Estimates from a network trained on simulations for possibly hypothetical materials (not calculations):

## BiCrDy2S6 [P-1, No. 2]
ML-DFT-r2SCAN results
average LTC at room temperature excluding isotope scattering, from r2SCAN Boltzmann transport calculations: 1.73 W m⁻¹ K⁻¹

## In3CeRbCl8 [C2/c, No. 15]
ML-r2SCAN+rVV10 results
effective mass of electrons: 48 m_e

## NbHg3Be8Te12 [P1, No. 1]
ML-r2SCAN+rVV10 results
rigidity modulus: 25.2 GPa

## L12 ThRh3(100) covered by rhombohedral nickel titanate (10-11)
ML-r2SCAN+rVV10 results
remark: this method failed a lab check
work of separation: 2.56 J/m2

## crystalline Ti3Au on top of a-SiO2
ML-DFT-r2SCAN results
remark: a learned potential made the glass; this method failed a lab check
EWF: 3.88 eV

## GaInCaS4 [I-4, No. 82], at 300 K
ML-r2SCAN+rVV10 results
isotopically pure κph: 1.33 W m⁻¹ K⁻¹

## Ag8Ge4TeSe4O7 [P3m1, No. 156]
ML-DFT-r2SCAN results
electronic dielectric permittivity εel (r2SCAN meta-GGA): 6.79

## ZrRh3 on AlGaAs2(001)
ML-DFT-r2SCAN results
areal energy density of the interface: 0.23 J/m2

## SnSrO3 [R-3, No. 148], interstitial Sr (Sr_i) diffusion, ion charge: 2, path: the easiest
ML-r2SCAN on a learned potential's paths results
Em: 1.02 eV

## (111)-oriented Pt6Sn3Lu2La10 surface [P4/mbm, No. 127]
an ML model of the study of adsorption in HSE06 (starting from r2SCAN's structures) results
ΔE_N* (HSE06): -1.96 eV

## Cd2Al3Nd3O11 [P3, No. 143], at 300 K
ML-DFT-r2SCAN results
isotopically pure κph: 2.35 W m⁻¹ K⁻¹

## Sr0.5Pb0.5Ti0.75Ge0.25O3/NaNbO3 on K0.5Ag0.5Ta0.75Sb0.25O3(001)
an ML model of a dielectric-dependent hybrid + spin-orbit coupling results
remark: this method failed a lab check
conduction band step from Sr0.5Pb0.5Ti0.75Ge0.25O3 to NaNbO3: -0.39 eV

## β-Li3Sb(110) covered by tetragonal trinickel phosphide (110), fit 3
ML-r2SCAN+rVV10 results
remark: this method failed a lab check
work of separation: 1.47 J/m2

## cubic YIr2(110) contact on cubic indium phosphide (110)
ML-r2SCAN+rVV10 with HSE06 band edges results
remark: this method failed a lab check
n-type SBH: 0.38 eV

## glassy NiSe4
ML-r2SCAN+rVV10 results
remark: a learned potential made the glass
elastic modulus: 17.7 GPa

## Al4Ga3SiAg3P16 [I-4, No. 82], O atom occupying a P lattice site
ML-r2SCAN+rVV10 with HSE06 band edges results
remark: further charges may be stable
(+/0) charge transition level above the VBM: 0.78 eV

## glassy Si–Ta–O–N (30.8 at.% Si, 3.8 at.% Ta, 53.6 at.% O and 11.8 at.% N)
ML-DFT-r2SCAN results
remark: a learned potential made the glass
per-atom formation energy: -2.49 eV per atom

## hexagonal dihafnium sulfide (0001) contact on trigonal silica(10-10)
ML-r2SCAN+rVV10 with HSE06 band edges results
remark: this method failed a lab check
n-type SBH: 2.58 eV

## CsK2HoP2O8 [P-3m1, No. 164], F atom occupying an O lattice site
ML-DD-RSH-CAM results
remark: further charges may be stable; 4f levels left out
(+/0) charge transition level above the VBM: 6.46 eV

## SnCaS3 [Pnma, No. 62], at 300 K
ML-DFT-r2SCAN results
isotopically pure κph: 2.51 W m⁻¹ K⁻¹

## (100)-oriented Sn8Nb7O28P surface [Cm, No. 8]
ML-DFT-r2SCAN results
surface energy γ: 0.41 J/m2

## tetragonal BaAu2O4(110)/orthorhombic silver sulfate (011) heterojunction
ML-r2SCAN+rVV10 with HSE06 band edges results
valence band step from Ag2SO4 to BaAu2O4: 0.25 eV

## Zn0.25Mg0.75Se/CdS on InP(001)
ML-HSE06 + spin-orbit coupling results
remark: this method failed a lab check
valence band step from CdS to Zn0.25Mg0.75Se: 0.01 eV

## Cd13GeTe7Se7 [R3, No. 146]
ML-HSEsol results
predicted Eg: 1.27 eV